compound & space group & method & remark & result \\
\hline
HfGa3 on ZnTe(001) & - & ML-r2SCAN & - & interface energy 0.8 J/m² \\
amorphous Si21Te64S15 & - & ML-r2SCAN+D3 & a learned potential made the glass & formation energy -0.1 eV/atom \\
tetragonal Nb₂Mo₂N₅ & I4₁/a, No. 88 & ML-r2SCAN & - & energy of formation -0.9 eV per atom \\
monolayer ZrNCl on Cu3Au(111) & - & ML-r2SCAN+rVV10 with HSE06 band edges & this method failed a lab check & electron barrier 0.2 eV \\
melt-quenched amorphous Si₀.₆₆Ti₀.₂₈Mg₀.₀₆O₁.₉₄ & - & ML-r2SCAN & a learned potential made the glass & static dielectric constant 6.6 \\
triclinic Sr₃RuAl & P1̄, No. 2 & ML-r2SCAN & - & energy of formation -0.1 eV per atom \\
RhGa/ZnO (0001̄) & - & ML-r2SCAN & - & interface energy 1.4 J/m² \\
rutile-type MgF₂ (110)–Co (0001) interface & - & ML-r2SCAN+rVV10 with HSE06 band edges & - & electron barrier 3.1 eV \\